Predictions of a model fitted to DFT (not first-principles results)

compound & space group & system & functional & γ_surf [J/m²] \\
\hline
Ti3BiTe3 & P21/m & (001) surface & ML-DFT-r2SCAN & 0.24 \\
La2Ni17(11-20) slab & No. 166 & - & ML-DFT-r2SCAN & 1.91 \\
MgBi2(11-23) slab & No. 194 & - & ML-DFT-r2SCAN & 0.31 \\
AlScO3 & R3c & (11-20) surface & ML-DFT-r2SCAN & 1.74 \\
LaAgP2Se6(0001) slab & No. 163 & - & ML-r2SCAN+rVV10 & 0.15 \\
FeSn4 & I4/m & (110) surface & ML-DFT-r2SCAN & 0.48 \\
ordered Hg0.75Cd0.25Te(110) slab & No. 121 & - & ML-DFT-r2SCAN & 0.18 \\
C4H16Br6N2Sn(001) slab & No. 15 & - & ML-DFT-r2SCAN & 0.08 \\
Cd2P3I(110) slab & No. 15 & - & ML-DFT-r2SCAN & 0.49 \\
Pt2GaGe(201) slab & No. 59 & - & ML-DFT-r2SCAN & 1.14 \\
CaBiO3(121) slab & No. 62 & - & ML-DFT-r2SCAN & 0.64 \\
BC8 Ge(111) slab & - & - & ML-DFT-r2SCAN & 0.89 \\
KScMo2O8 & P-3m1 & (10-12) surface & ML-r2SCAN+rVV10 & 0.46 \\
K2ZnO2(100) slab & No. 60 & - & ML-r2SCAN+rVV10 & 0.58 \\
MgZrAs2(110) slab & No. 122 & - & ML-DFT-r2SCAN & 0.70 \\
Mg2Ni5Co4(120) slab & No. 55 & - & ML-DFT-r2SCAN & 1.97 \\